* Be5Te6Mo3Se5 (Pbcm): ML-r2SCAN+rVV10 rigidity modulus 31.4 GPa
* Ag2CdSiSe4(001) surface (P-1): ML-r2SCAN ionization energy 5.53 eV
* a-SiO2/a-HfO2 interface with Al–Sn oxide interlayer (cation ratio 75:25): ML-r2SCAN (remark: a learned potential made the glass; this method failed a lab check; the HfO2 is largely crystalline) change in threshold voltage 0.088 V
* IrAs3(110) on an InSe(0001) (P63/mmc) substrate: ML-r2SCAN+rVV10 with HSE06 band edges band offset VBM(film) − VBM(substrate) 1.52 eV
* amorphous Ge–Te–S (26 at.% Ge, 47 at.% Te and 27 at.% S): ML-r2SCAN with HSE06's shift (remark: a learned potential made the glass; this method failed a lab check) predicted E_g (Tauc) 0.82 eV
* CdTiO3 (P21/c): ML-r2SCAN (remark: without LO-TO splitting) highest-frequency Γ mode without LO–TO splitting 776 cm^-1
* Sr2MnGe2O7 (P-421m): ML-r2SCAN+U mean linear CTE at 300 K 11.1 10⁻⁶/K
* CaPd4Zn2(111) surface (P42/mnm): ML-r2SCAN workfunction 3.88 eV
* SbN (P21/c): ML-r2SCAN, quasi-harmonic to first order mean linear thermal expansion coefficient at 300 K from r2SCAN 16.9 10⁻⁶/K
* SrCa2Mg2 (P4/mbm): ML-r2SCAN plasma energy ħω_p 3.86 eV
* Li4AlTaO6 (P3m1): ML-r2SCAN rigidity modulus 74 GPa
* Y12Ni6Mn (Im-3): ML-r2SCAN+rVV10 rigidity modulus 25.4 GPa
* amorphous Al40Zn34Sn26 oxide: ML-r2SCAN (remark: a learned potential made the glass) low-frequency dielectric constant 11.8
* C28H26Mn2F4Se10(110) surface (P-1), from the bulk band edges: ML-HSE06 ionization energy 5.37 eV
* amorphous Ga-Si-La-O-N (cation ratio Ga:Si:La = 64:31:5, N/(N+O) = 0.13): ML-r2SCAN (remark: a learned potential made the glass) per-atom formation energy -2.36 eV/atom
* Y18O21P4 (R32): ML-r2SCAN, quasi-harmonic to first order mean linear thermal expansion coefficient at 300 K from r2SCAN 7.8 10⁻⁶/K
* Sm4Mg3Rh2 (Pmmn), neutral missing magnesium atom, Mg-rich: ML-r2SCAN ΔE_f 1.27 eV
* Sr2GaSiP (P21/m), substitutional lanthanum impurity at the strontium site, at the defect's most favorable μ limit: ML-r2SCAN+rVV10 with HSE06 band edges (remark: further charges may be stable) defect formation energy at mid-gap 0.27 eV
* NaSrCdAlS4 (Pc), neutral missing strontium atom, Sr-rich: ML-r2SCAN ΔE_f 7.48 eV
* Na5CoO2S(111) surface (P4/mmm): an ML model of the study of adsorption in HSE06 (starting from r2SCAN's structures) energy of adsorption of OH from the Heyd–Scuseria–Ernzerhof (HSE06) functional -0.70 eV
* NiSb/AlGaN2(0001): ML-r2SCAN γ_int 1.59 J/m^2
* ZrNbGaGeSbPd (Fm-3m): ML-r2SCAN rigidity modulus 35.7 GPa
* Te2As3S(010) surface (Cmmm): ML-r2SCAN+rVV10 surface energy σ 0.21 J/m^2
* Hf5Sn3/ZnO(10-10): ML-r2SCAN with HSE06 band edges (remark: this method failed a lab check) n-type barrier height -0.33 eV
* Pt7Cu/Si(110): ML-r2SCAN γ_int -3.39 J/m^2
* Ag(111)/PbF2(111) stack: ML-r2SCAN+rVV10 with HSE06 band edges n-type barrier height 2.25 eV
* Bi3W on a-HfO2: ML-r2SCAN (remark: a learned potential made the glass; this method failed a lab check) effective work function of the metal on the dielectric 4.34 eV
* Mn4SrSeO6 (C2/c): ML-r2SCAN formation energy -2.02 eV/atom
* TlZn2InSe4(102) surface (I-42m): ML-r2SCAN ionization energy 5.64 eV
* NaAgHgF4 (Imma): ML-r2SCAN+rVV10 conduction-band effective mass 0.55 m_e
* Zr2Ga7Pt6Rh3 (I4/mmm): ML-r2SCAN (remark: without LO-TO splitting) highest-frequency Γ mode without LO–TO splitting 268 cm^-1
* AlInAs2(100) [zincblende (110)] contacted by ScNi2(100): ML-r2SCAN+rVV10 with HSE06 band edges (remark: this method failed a lab check) n-type barrier height 0.54 eV